Learned estimates of DFT results for materials that may not exist (not calculations):

[ML-HSE06] Mo2Ta2O11 in #12, hydrogen interstitial defect (remark: further charges may be stable): (1+/0) CTL above the VBM = 3.19 eV
[ML-HSE06] Bi2Ga2TeSe5 in #29: estimated Eg = 1.67 eV